## orthorhombic ordered SrMg<sub>0.5</sub>Zn<sub>0.5</sub>Mn (space group Ibam)
ML-r2SCAN meta-GGA results
Drude plasma energy ħΩ_p: 2.2 eV

## monoclinic intermetallic CoPd<sub>3</sub>Sn<sub>4</sub> (space group Pm)
ML-r2SCAN meta-GGA results
Drude plasma energy ħΩ_p: 3.7 eV

## Ag3VCl8 (space group C2/m)
ML-r2SCAN+rVV10 results
Drude plasma energy ħΩ_p: 1.0 eV

## orthorhombic intermetallic Mg<sub>2</sub>Zr<sub>5</sub>Sn (space group Pbam)
ML-r2SCAN meta-GGA results
Drude plasma energy ħΩ_p: 2.3 eV

## NdCuSbAs2Pd4 (space group P-6m2)
ML-r2SCAN meta-GGA results
Drude plasma energy ħΩ_p: 4.2 eV

## orthorhombic yttrium nitride Y<sub>3</sub>N<sub>2</sub> (space group Immm)
ML-r2SCAN meta-GGA results
Drude plasma energy ħΩ_p: 3.3 eV

## monoclinic As2 Rh1 Sr6 (space group P2<sub>1</sub>/c)
ML-r2SCAN+rVV10 results
Drude plasma energy ħΩ_p: 1.2 eV

## Ga7Pt7Au9 (space group Immm)
ML-r2SCAN meta-GGA results
Drude plasma energy ħΩ_p: 4.6 eV

## orthorhombic intermetallic TmSrAu (space group Pnma)
ML-r2SCAN meta-GGA results
Drude plasma energy ħΩ_p: 2.2 eV

## tetragonal intermetallic UTa<sub>4</sub>Nb<sub>2</sub>Au<sub>4</sub> (space group I4/m)
ML-r2SCAN meta-GGA results
Drude plasma energy ħΩ_p: 2.6 eV

## tetragonal intermetallic SrMgZrRh<sub>2</sub> (space group I-4m2)
ML-r2SCAN meta-GGA results
Drude plasma energy ħΩ_p: 3.4 eV

## NbMo2Al (space group Cmmm)
ML-r2SCAN meta-GGA results
Drude plasma energy ħΩ_p: 4.3 eV

## monoclinic Co4 Ga11 Mg2 Pd11 V4 (space group C2)
ML-r2SCAN meta-GGA results
Drude plasma energy ħΩ_p: 2.1 eV

## NbV3Ir4 (space group I41md)
ML-r2SCAN meta-GGA results
Drude plasma energy ħΩ_p: 3.8 eV

## tetragonal intermetallic MnRh<sub>2</sub>Ir<sub>5</sub> (space group I4/mmm)
ML-r2SCAN meta-GGA results
Drude plasma energy ħΩ_p: 5.6 eV

## ScIrGa4 (space group Cmcm)
ML-r2SCAN meta-GGA results
Drude plasma energy ħΩ_p: 4.5 eV

## trigonal As2 Au2 Ge1 Sc17 Se18 (space group P-3m1)
ML-r2SCAN meta-GGA results
Drude plasma energy ħΩ_p: 2.0 eV

## Sr4Zn6GaAu (space group P-43m)
ML-r2SCAN meta-GGA results
Drude plasma energy ħΩ_p: 3.1 eV

## orthorhombic strontium phosphide SrP<sub>2</sub> (space group Cmmm)
ML-r2SCAN+rVV10 results
Drude plasma energy ħΩ_p: 2.2 eV

## cubic intermetallic Sc<sub>2</sub>RuCu (space group Fm-3m)
ML-r2SCAN meta-GGA results
Drude plasma energy ħΩ_p: 5.3 eV

## orthorhombic intermetallic Sc<sub>2</sub>Zn<sub>3</sub>Ga<sub>3</sub> (space group Pmmm)
ML-r2SCAN meta-GGA results
Drude plasma energy ħΩ_p: 5.7 eV

## hexagonal scandium palladium antimonide Sc<sub>6</sub>PdSb<sub>2</sub> (space group P-62m)
ML-r2SCAN+rVV10 results
Drude plasma energy ħΩ_p: 2.2 eV

## cubic scandium copper nitride Sc<sub>2</sub>Cu<sub>6</sub>N (space group Fm-3m)
ML-r2SCAN meta-GGA results
Drude plasma energy ħΩ_p: 4.2 eV

## tetragonal intermetallic TaIr<sub>3</sub>Al<sub>2</sub> (space group P4/mmm)
ML-r2SCAN meta-GGA results
Drude plasma energy ħΩ_p: 6.0 eV